Q: What does ML-r²SCAN give for radium copper oxide (Ra2Cu2O3) [C2/m, #12]?
A: The electron effective mass is 0.77 electron masses.